Neural-network predictions for possibly hypothetical materials

ML-HSE06 run on VNaSe2O6 (space group C2/c) finished: estimated bandgap energy = 3.19 eV
ML-DD-RSH-CAM run on SnMgK2Se4 (space group I-4), K-on-Mg antisite defect (remark: further charges may be stable) finished: (-/0) thermodynamic transition level above the valence band edge = 1.32 eV
ML-r2SCAN run on AuU2N2 (space group P-3m1) finished: Drude plasma energy ħΩ_p = 2.17 eV
ML-r2SCAN run on ReY on amorphous ZrO2 with 4.5 O/nm² between them (remark: a learned potential made the glass; this method failed a lab check) finished: effective work function (EWF) = 3.47 eV
ML-r2SCAN+rVV10 run on amorphous Ga42Zn37In12Pb9 oxide (remark: a learned potential made the glass) finished: density = 5.88 g/cm3
ML-HSE06 run on (01-12) Pt2NaS3 surface (space group R-3m), from the bulk band edges finished: ionization energy = 5.86 eV
ML-r2SCAN+rVV10 run on CrCuP2Se6 (2L) (remark: this method failed a lab check) finished: separation work = 0.274 J/m2
ML-r2SCAN+rVV10 run on monolayer WSi2N4 on PdTe2 finished: unrelaxed work of adhesion = 0.27 J/m2
ML-r2SCAN and HSE06 run on SrPdF5 (space group C2/c) finished: ε_∞ = 2.76
ML-r2SCAN+rVV10 with HSE06 band edges run on AlInP2(112) [zincblende (110)]/Y3Al5O12(110) finished: VBO (AlInP2 − Y3Al5O12) = 3.01 eV
ML-r2SCAN+rVV10 run on TaIrTe4 (2L) (remark: this method failed a lab check) finished: separation work = 0.353 J/m2
ML-r2SCAN+rVV10 run on CdGa2Se4 (space group C2221) finished: average LTC at 300 K excluding isotope scattering, from r2SCAN Boltzmann transport calculations = 4.4 W m-1 K-1